Values estimated by a neural network for materials that may not exist (not calculations):

ML-r²SCAN gives CaMgC(001) (P4/nmm) a valence band maximum below the vacuum level of 2.4 eV. ML-r²SCAN predicts that NaMnO₂(120) (P2₁/c) has a valence band maximum below the vacuum level of 3.6 eV. ML-r²SCAN gives BeInSbSe(101̄7) (R3m) a valence band maximum below the vacuum level of 4.9 eV. ML-r²SCAN gives PtTa₇V₇WO₄₀(010) (Cm) a valence band maximum below the vacuum level of 7.8 eV. ML-r2SCAN+rVV10 gives Cs₂TiO₃(010) (Cmce) a valence band maximum below the vacuum level of 3.8 eV. ML-r²SCAN gives Al₉FeBi₂O₁₈(100) (Imm2) a valence band maximum below the vacuum level of 5.9 eV. ML-r²SCAN gives the (01-12) surface of ScZrNi2SnSb (R3m) a valence band maximum below the vacuum level of 3.9 eV. ML-r²SCAN gives the (001) surface of BiSbO4 (Cmcm) a valence band maximum below the vacuum level of 5.6 eV. ML-r²SCAN gives Tl₂CoFeO₆(010) (Cm) a valence band maximum below the vacuum level of 6.0 eV. ML-r2SCAN+rVV10 predicts that SiSe(130) (Cmc2₁) has a valence band maximum below the vacuum level of 5.1 eV. ML-r²SCAN predicts that Y₃AcBi₈Ta₄O₂₈(131) (P2/m) has a valence band maximum below the vacuum level of 5.8 eV. ML-r2SCAN+rVV10 gives WCd₇As₁₆(310) (I222) a valence band maximum below the vacuum level of 4.8 eV. ML-r²SCAN gives the (100) facet of Ba₂Zr₃O₆(O₂) (P2₁/m) a valence band maximum below the vacuum level of 3.8 eV. ML-r²SCAN predicts that the (10-13) surface of AgAuAl2O4 (P-6m2) has a valence band maximum below the vacuum level of 4.8 eV. ML-r²SCAN gives ZnTa₂N₄(010) (Pnma) a valence band maximum below the vacuum level of 5.5 eV. ML-r2SCAN+rVV10 predicts that the (001) surface of ZnGa2Te3Se (P1) has a valence band maximum below the vacuum level of 5.5 eV. ML-r²SCAN predicts that the (001) surface of BaV2Se6 (C222) has a valence band maximum below the vacuum level of 4.0 eV. ML-r2SCAN+rVV10 predicts that ordered Ga₀.₅Al₀.₅As(112) (P4̄m2) has a valence band maximum below the vacuum level of 5.4 eV. ML-r2SCAN+rVV10 gives the (100) surface of Zn2Ga2S5 (C2) a valence band maximum below the vacuum level of 6.6 eV. ML-r2SCAN+rVV10 gives Ba₃BeTe₂S₃(100) (P2₁) a valence band maximum below the vacuum level of 3.9 eV. ML-r²SCAN predicts that the (01-12) surface of Rb3SbTe4 (R3c) has a valence band maximum below the vacuum level of 4.4 eV. ML-r²SCAN gives CaAcTaO₅(110) (C2/c) a valence band maximum below the vacuum level of 5.3 eV. ML-r²SCAN gives ordered HfGe₀.₅Si₀.₅O₄(110) (C2/m) a valence band maximum below the vacuum level of 7.9 eV. ML-r2SCAN+rVV10 predicts that La₂MgTiO₆(010) (P2₁/c) has a valence band maximum below the vacuum level of 6.1 eV.